Properties predicted by machine learning.

We ran ML-r2SCAN+rVV10 with HSE06 band edges on a Ba-on-Na substitution in Na₂PdH₄ (space group #139) (remark: further charges may be stable) and found that its transition level above valence band (+1/0) is 3.3 eV.